## CoSrLa (space group P21/m, #11)
ML-r²SCAN+rVV10 results
formation energy with spin-orbit coupling: 0.03 eV/atom